Estimated by a model fitted to DFT

formula & symmetry & system & method & remark & result \\
\hline
wurtzite ZnO & P63mc & As on O's site next to As on Zn's site & ML-predicted HSE & shallow levels aren't counted & (2+/+) thermodynamic transition level below the conduction band edge 0.7 eV \\
c-indium sesquioxide & - & Cr interstitial paired with a Cr interstitial & ML-predicted HSE & shallow levels aren't counted & (4+/3+) thermodynamic transition level below the conduction band edge 1.24 eV \\
wurtzite AlN & P63mc & In on Al's site next to Zr on Al's site & ML-estimated HSE & shallow levels aren't counted & (+/0) thermodynamic transition level below the conduction band edge 1.11 eV \\
α-gallium(III) nitride & - & Ga-site Sc paired with Ga-site Nb & ML-predicted HSE & shallow levels aren't counted & (+/0) thermodynamic transition level below the conduction band edge 0.49 eV \\
zinc-blende indium(III) phosphide & F$\bar{4}$3m & In-site Sc paired with P-site Ga & ML-HSE & shallow levels aren't counted & (+/0) thermodynamic transition level below the conduction band edge 0.78 eV \\
cubic zinc(II) sulfide & - & Zn-site Na paired with Zn-site Mn & ML-predicted HSE & shallow levels aren't counted & (0/−) thermodynamic transition level below the conduction band edge 2.22 eV \\
zinc-blende GaAs & F-43m & In on Ga's site next to P on Ga's site & ML-estimated HSE & shallow levels aren't counted & (+/0) thermodynamic transition level below the conduction band edge 0.52 eV \\
monoclinic zirconium oxide & - & N interstitial paired with O-site Te & ML-HSE & shallow levels aren't counted & (−/2−) thermodynamic transition level below the conduction band edge 1.48 eV \\
4H-silicon carbide & - & N interstitial paired with Si-site B & ML-estimated HSE & shallow levels aren't counted & (+/0) thermodynamic transition level below the conduction band edge 2.29 eV \\
zinc-blende boron arsenide & - & F interstitial paired with B-site Mg & ML-estimated HSE & shallow levels aren't counted & (0/2−) thermodynamic transition level below the conduction band edge 0.83 eV \\
orthorhombic hafnium dioxide & Pca2$_1$ & O-site N paired with Hf-site Lu & ML-HSE & shallow levels aren't counted & (4+/2+) thermodynamic transition level below the conduction band edge 4.89 eV \\
anatase TiO2 & I41/amd & Hf on Ti's site next to interstitial Cl & ML-estimated HSE & shallow levels aren't counted & (0/−) thermodynamic transition level below the conduction band edge 0.41 eV \\
diamond cubic silicon & Fd$\bar{3}$m & vanadium interstitial paired with Pd at a substitutional site & estimated HSE & shallow levels aren't counted & (0/−) thermodynamic transition level below the conduction band edge 0.21 eV \\
HfSiO4 & I41/amd & Cu on Si's site next to Si on Hf's site & ML-HSE & shallow levels aren't counted & (−/2−) thermodynamic transition level below the conduction band edge 4.91 eV \\
monoclinic IGZO & P2/m & Ga-site vacancy paired with Ga-site Y, an ordered alloy & ML-HSE & shallow levels aren't counted & (2−/3−) thermodynamic transition level below the conduction band edge 1.25 eV \\